# Output of a DFT surrogate for materials that may not exist (not first-principles results)

[ML-r2SCAN+rVV10] amorphous Al63Si31Ca6 oxynitride with 77% N (remark: a learned potential made the glass): density = 3.08 g/cm³
[ML-r2SCAN+rVV10] a-Si0.49K0.35P0.11Li0.05O1.455 (remark: a learned potential made the glass): density = 2.31 g/cm³
[ML-r2SCAN+rVV10] amorphous Ta37Ti27Ge20B16 oxide (remark: a learned potential made the glass): density = 5.24 g/cm³
[ML-r2SCAN+rVV10] a-Hf0.51Pb0.38Si0.11O1.62 (remark: a learned potential made the glass): density = 8.24 g/cm³
[ML-r2SCAN+rVV10] amorphous Si71La21P8 oxide (remark: a learned potential made the glass): density = 3.23 g/cm³
[ML-r2SCAN+rVV10] a-Y0.5Si0.46In0.04O1.73 (remark: a learned potential made the glass): density = 4.10 g/cm³
[ML-r2SCAN+rVV10] a-SiYAlOxNy (Si:Y:Al = 85:12:3, O:N = 93:7) (remark: a learned potential made the glass): density = 2.69 g/cm³
[ML-r2SCAN+rVV10] a-(TiO2)0.553(Nb2O5)0.22(SiO2)0.189(B2O3)0.038 (remark: a learned potential made the glass): density = 3.76 g/cm³
[ML-r2SCAN+rVV10] a-Ti0.6Te0.29S0.11 (remark: a learned potential made the glass): density = 5.20 g/cm³
[ML-r2SCAN+rVV10] a-Ta0.72Mg0.24Al0.04O2.1 (remark: a learned potential made the glass): density = 7.00 g/cm³
[ML-r2SCAN+rVV10] a-Si0.46Nb0.42La0.12O2.15 (remark: a learned potential made the glass): density = 3.67 g/cm³
[ML-r2SCAN+rVV10] amorphous Zr37Al23Ta21La19 oxide (remark: a learned potential made the glass): density = 5.91 g/cm³